Machine-learning estimates, not calculations

With ML-estimated r²SCAN+rVV10, we obtain for an YH2(110) (Fm-3m)/AuZn(100) (Pm-3m) stack a work of separation of 2.14 J/m².